1. monoclinic CoMn5O12 in C2/m, at 300 K: ML-r2SCAN+U heat capacity weighted anharmonic linewidth percent of frequency 0.37
2. triclinic LiCdInHgS4 in P-1, at 300 K: ML-DFT-r2SCAN heat capacity weighted anharmonic linewidth percent of frequency 2.82
3. tetragonal KLiEuPO5 in P4/nmm, at 300 K: ML-DFT-r2SCAN heat capacity weighted anharmonic linewidth percent of frequency 3.45
4. orthorhombic BiInSn2Se5 in Cmc21, at 300 K: ML-r2SCAN+rVV10 heat capacity weighted anharmonic linewidth percent of frequency 4.38
5. triclinic GaB6SbSeS11 in P-1, at 300 K: ML-DFT-r2SCAN heat capacity weighted anharmonic linewidth percent of frequency 1.40
6. orthorhombic KCuZrSe3 in Cmcm, at 300 K: ML-DFT-r2SCAN heat capacity weighted anharmonic linewidth percent of frequency 4.48
7. hexagonal KReN2 in P63/mmc, at 300 K: ML-DFT-r2SCAN heat capacity weighted anharmonic linewidth percent of frequency 0.44
8. CsTeO3Cl in P21/m, at 300 K: ML-DFT-r2SCAN heat capacity weighted anharmonic linewidth percent of frequency 6.12
9. hexagonal Rb3V2Cl9 in P63/mmc, at 300 K: ML-r2SCAN+U+rVV10 heat capacity weighted anharmonic linewidth percent of frequency 6.72
10. Ba3N2 in Fd-3, at 300 K: ML-DFT-r2SCAN heat capacity weighted anharmonic linewidth percent of frequency 5.25
11. Rh2(HPO3)3 in P63/m, at 300 K: ML-DFT-r2SCAN heat capacity weighted anharmonic linewidth percent of frequency 2.01
12. tetragonal Li4Ba3P4 in P42/mcm, at 300 K: ML-r2SCAN+rVV10 heat capacity weighted anharmonic linewidth percent of frequency 3.33
13. hexagonal Ga2(HAsO3)3 in P63/m, at 300 K: ML-DFT-r2SCAN heat capacity weighted anharmonic linewidth percent of frequency 3.39
14. monoclinic Ag2In2Te3Se in C2, at 300 K: ML-r2SCAN+rVV10 heat capacity weighted anharmonic linewidth percent of frequency 5.00
15. CsRb5Ce3AgGeTe10 in C2/c, at 300 K: ML-DFT-r2SCAN heat capacity weighted anharmonic linewidth percent of frequency 4.76
16. tetragonal Ag2MgGeSe4 in I-42m, at 300 K: ML-DFT-r2SCAN heat capacity weighted anharmonic linewidth percent of frequency 6.78